Estimates, from a fitted model

# ML-estimated fundamental band gap [eV]; ML-estimated thermal conductivity [W/mK]; ML-estimated formation enthalpy [eV/atom]; ML-estimated optical dielectric constant
Ge0.4Sn0.6S | 1.32 0.93 -0.47 11.7
BaCuSb0.92As0.08Se3 | 1.46 0.59 -0.94 8.3
Cs2K0.15Ag0.85TlCl6 | 2.02 0.51 -1.49 4.11
Cs2Zn2W2O9 | 4.40 1.52 -2.20 3.03
SrIr4Al2Ge4 | 0.39 3.23 -0.65 18.3
KCo2BBr2O3 | 3.79 2.49 -1.69 2.88
Sn0.99Mn0.01O2 (P42/mnm) | 3.72 83 -2.00 3.99
HgBi2O4 | 2.43 1.22 -1.05 5.4
Cu1.8Ag0.2ZnSnS4 | 1.49 2.86 -0.58 7.3
Cu2La2O3Te2 | 1.16 9.1 -2.12 7.9
CuNb2V2O11 | 1.69 2.26 -2.40 5.2
Cs6Rb4Pt5Se10 | 1.67 0.94 -1.02 5.3
Ba2ZnSe2.4O0.6 | 2.82 0.98 -2.01 5.3
Cu2ZnSnS1.62Se2.38 | 1.19 2.86 -0.53 8.2
LiCo2O2 | 1.57 8.5 -1.38 5.3
NbBi3O7 | 2.70 0.88 -1.79 6.2
NaK5(PS4)2 | 3.54 0.83 -1.18 3.43
K3Nb8Sn2PS23 | 1.20 1.16 -1.04 8.2
Cs0.5Rb0.5Cl | 8.11 0.92 -2.27 2.42
Li2CuSnSe4 | 1.16 2.17 -0.76 6.4
LaH7Fe2Ni | 1.55 4.18 -0.31 7.0
Ba2NaAg0.12Cu2.88S5 | 0.43 0.71 -1.20 6.7
CdLi2GeSe4 | 2.20 2.06 -0.86 5.4
Al3HSi2 | 1.08 18.5 -0.05 12.8
Cs2Mn2PdSe6 | 1.00 0.85 -0.81 6.9
Sm2SiO5 | 6.09 2.75 -3.68 3.53
Gd4S3O4 (Amm2) | 2.59 3.04 -3.12 6.0
Tl2Te0.9Se0.1S3 | 1.60 0.470 -0.22 8.5
GdAl0.15In2.85S6 | 1.39 0.97 -1.16 7.5
GeC2(SHf)2 | 1.27 8.8 -0.94 9.2
Cu2ZnSn0.09Ge0.91Se4 | 1.31 3.05 -0.46 8.9
NaGa3Sb2Te2 | 0.95 1.84 -0.43 10.9